- Ti5Sn3 on 3C-SiC(001): ML-r²SCAN with HSE06 band edges (remark: this method failed a lab check) barrier height ΦBn 0.29 eV
- BaSi on H-terminated diamond(001): ML-r²SCAN with HSE06 band edges (remark: this method failed a lab check) barrier height ΦBn 2.94 eV
- YZn on ZnSe(001): ML-r²SCAN with HSE06 band edges (remark: this method failed a lab check) barrier height ΦBn 0.53 eV
- PtPb4 on Si(110): ML-r²SCAN with HSE06 band edges (remark: this method failed a lab check) barrier height ΦBn 0.67 eV
- V3Pt on 6H-SiC(000-1): ML-r²SCAN with HSE06 band edges (remark: this method failed a lab check) barrier height ΦBn 1.06 eV
- HfB2 on AlAs(001): ML-r²SCAN with HSE06 band edges (remark: this method failed a lab check) barrier height ΦBn 0.71 eV
- Ti3Pd5 on InAlP2(001): ML-r²SCAN with HSE06 band edges (remark: this method failed a lab check) barrier height ΦBn 1.03 eV
- Ti3SiC2 on diamond(111): ML-r²SCAN with HSE06 band edges (remark: this method failed a lab check) barrier height ΦBn 4.44 eV